Estimates, from a fitted model

compound | ML-estimated enthalpy of formation [eV/atom]
Cs₄Hg₂WI₁₄: -0.88
Cs₂KSmCl₆: -2.48
Ta₂Au (space group P4/nmm): -0.10
RbAl(SO₄)₂: -2.16
Pr3Si2O8Br: -3.48
Cs2NaCeBr6: -2.16
Sm₃Cr₅O₁₂: -2.97
MgBi₂ (space group Fd-3m): -0.17